# Learned estimates of DFT results for real and hypothetical materials (not simulated directly)

Q: What does ML-r2SCAN give for trigonal Eu3ZnNb2O9 in No. 164?
A: The highest longitudinal phonon frequency at gamma is 759 cm-1.

Q: What does ML-r2SCAN+rVV10 give for orthorhombic BaAg2ZrSe4 in No. 23?
A: The highest longitudinal phonon frequency at gamma is 281 cm-1.